Estimates for ideal, clean interfaces

formula, theory, remark, work of separation [J/m²]
Pt2Ge(10-10)/t-HfO2(100), surrogate r2SCAN+rVV10, this method failed a lab check: work of separation, 1.18
NbB(010)/HfB2(10-11), surrogate r2SCAN+rVV10, -, 4.22
Cu(100)/NbO(100), surrogate r2SCAN+rVV10, -, 3.09
Pm-3m ZrRu(111) on Fd-3m HfMo2(111), surrogate r2SCAN+rVV10, -, 4.59